Estimates, from a fitted model

Columns: ML-estimated shear modulus G [GPa]; ML-estimated bulk modulus [GPa]
S0.95Se0.05 6.2, 10
Dy3LaSb5 36.8, 69
LaBi2 21.7, 53
CaCu3Ti3.5Fe0.5O12 103, 210
ScSe2C2 15.7, 29
Mg3Sc3Ga5Si3O21 68, 150
TiVMo 56, 180
CeCu2.2Al1.39Ge0.61 50, 90